Within ML-r2SCAN with hybrid band edges, a-BLaO3/InAlAs2 (remark: a learned potential made the glass; this method failed a lab check) is found to have an electron barrier of 2.4 eV.
a-B0.9Ba0.1O1.45/GaN was studied in ML-r2SCAN with hybrid band edges (remark: a learned potential made the glass; this method failed a lab check), where its electron barrier equals 4.0 eV.
a-Ti0.8Si0.2O2/InAlAs2 was studied in ML-r2SCAN with hybrid band edges (remark: a learned potential made the glass; this method failed a lab check), where its electron barrier equals 0.7 eV.
a-B0.6Ga0.4O1.5/4H-SiC was studied in ML-r2SCAN with hybrid band edges (remark: a learned potential made the glass; this method failed a lab check), where its electron barrier equals 1.0 eV.
Within ML-r2SCAN with hybrid band edges, a-Si0.6Ca0.4O1.6/GaN (remark: a learned potential made the glass; this method failed a lab check) is found to have an electron barrier of 3.1 eV.
Within ML-r2SCAN with hybrid band edges, a-Lu2Zn2O5/InP (remark: a learned potential made the glass; this method failed a lab check) is found to have an electron barrier of 1.3 eV.
Within ML-r2SCAN with hybrid band edges, a-Al0.6Hf0.4O1.7/single-layer MoS2 (remark: a learned potential made the glass; this method failed a lab check) is found to have an electron barrier of 2.4 eV.
a-Lu0.6Si0.4O1.7/InAs was studied in ML-r2SCAN with hybrid band edges (remark: a learned potential made the glass; this method failed a lab check), where its electron barrier equals 3.9 eV.
a-La0.5Si0.5O1.5N0.17/Si3Ge was studied in ML-r2SCAN with hybrid band edges (remark: a learned potential made the glass; this method failed a lab check), where its electron barrier equals 2.5 eV.
Within ML-r2SCAN with hybrid band edges, a-Ti0.8Ca0.2O1.8/GaN (remark: a learned potential made the glass; this method failed a lab check) is found to have an electron barrier of 0.9 eV.
amorphous In1O0.6N0.6 on monolayer MoS2 was studied in ML-r2SCAN with hybrid band edges (remark: a learned potential made the glass; this method failed a lab check), where its electron barrier equals -0.6 eV.
amorphous Si0.7Dy0.3O1.85 on GaN was studied in ML-r2SCAN with hybrid band edges (remark: a learned potential made the glass; this method failed a lab check; 4f levels left out), where its electron barrier equals 3.3 eV.
Within ML-r2SCAN with hybrid band edges, a-Hf0.6Sc0.4O1.8/GaN (remark: a learned potential made the glass; this method failed a lab check) is found to have an electron barrier of 1.8 eV.
Within ML-r2SCAN with hybrid band edges, a-Y0.9Lu0.1O0.91N0.39/4H-SiC (remark: a learned potential made the glass; this method failed a lab check) is found to have an electron barrier of -0.4 eV.
a-Ga2O3/SiGe was studied in ML-r2SCAN with hybrid band edges (remark: a learned potential made the glass; this method failed a lab check), where its electron barrier equals -0.3 eV.
Within ML-r2SCAN with hybrid band edges, a-La0.6Si0.4O1.03N0.44/GaSb (remark: a learned potential made the glass; this method failed a lab check) is found to have an electron barrier of 2.2 eV.
a-Zr0.6Sc0.4O1.8/GaN was studied in ML-r2SCAN with hybrid band edges (remark: a learned potential made the glass; this method failed a lab check), where its electron barrier equals 1.5 eV.
Within ML-r2SCAN with hybrid band edges, a-Ga0.6Y0.4O1.5/single-layer WSe2 (remark: a learned potential made the glass; this method failed a lab check) is found to have an electron barrier of 0.8 eV.
a-Dy0.6Si0.4O1.7/GaN was studied in ML-r2SCAN with hybrid band edges (remark: a learned potential made the glass; this method failed a lab check; 4f levels left out), where its electron barrier equals 2.5 eV.
a-Si2Al2O7/4H-SiC was studied in ML-r2SCAN with hybrid band edges (remark: a learned potential made the glass; this method failed a lab check), where its electron barrier equals 1.9 eV.
amorphous Ti0.6Ta0.4O1.89N0.21 on GaN was studied in ML-r2SCAN with hybrid band edges (remark: a learned potential made the glass; this method failed a lab check), where its electron barrier equals 0.6 eV.
Within ML-r2SCAN with hybrid band edges, a-Si2Ta2O9/In2AsP (remark: a learned potential made the glass; this method failed a lab check) is found to have an electron barrier of 2.7 eV.
Within ML-r2SCAN with hybrid band edges, a-Si0.9Ca0.1O1.9/GaN (remark: a learned potential made the glass; this method failed a lab check) is found to have an electron barrier of 3.8 eV.
a-Hf0.9Sc0.1O1.95/4H-SiC was studied in ML-r2SCAN with hybrid band edges (remark: a learned potential made the glass; this method failed a lab check), where its electron barrier equals 0.9 eV.
Within ML-r2SCAN with hybrid band edges, a-Ho0.7Zr0.3O1.65/4H-SiC (remark: a learned potential made the glass; this method failed a lab check; 4f levels left out) is found to have an electron barrier of 0.2 eV.
a-TbSe1.71Be0.19/4H-SiC was studied in ML-r2SCAN with hybrid band edges (remark: a learned potential made the glass; this method failed a lab check; 4f levels left out), where its electron barrier equals 0.1 eV.
Within ML-r2SCAN with hybrid band edges, a-Al0.5Ti0.5O0.39N0.91/GaN (remark: a learned potential made the glass; this method failed a lab check) is found to have an electron barrier of 0.4 eV.
Within ML-r2SCAN with hybrid band edges, a-Dy0.6Zr0.4O1.46N0.16/InSb (remark: a learned potential made the glass; this method failed a lab check; 4f levels left out) is found to have an electron barrier of 2.9 eV.
Within ML-r2SCAN with hybrid band edges, a-B0.7Ga0.3O1.5/4H-SiC (remark: a learned potential made the glass; this method failed a lab check) is found to have an electron barrier of 1.5 eV.
Within ML-r2SCAN with hybrid band edges, amorphous GeO2 on 3C-SiC (remark: a learned potential made the glass; this method failed a lab check) is found to have an electron barrier of 0.8 eV.
Within ML-r2SCAN with hybrid band edges, amorphous Zr0.7P0.3O2.15 on GaN (remark: a learned potential made the glass; this method failed a lab check) is found to have an electron barrier of 2.2 eV.
a-Nb0.6Ti0.4O1.4N0.6/GaN was studied in ML-r2SCAN with hybrid band edges (remark: a learned potential made the glass; this method failed a lab check), where its electron barrier equals 0.1 eV.